{"compound": "amorphous Si45La45Ti10 oxide", "method": "ML-r2SCAN+rVV10", "remark": "a learned potential made the glass", "mean cation coordination number": 5.64}